# Neural-network predictions (not first-principles results)

We ran ML-DD-r2SCANH with spin-orbit coupling on ZnBiIO$_6$ in P312, trigonal and found that its DD-r²SCANH E$_g$(min. direct) − E$_g$(fundamental) is 0.17 eV. When Gd$_3$Y$_6$Zn$_2$O$_3$ in C2/m, monoclinic is calculated with ML-r2SCAN, the fractional change in magnetic moment per fractional change in volume is 0.1.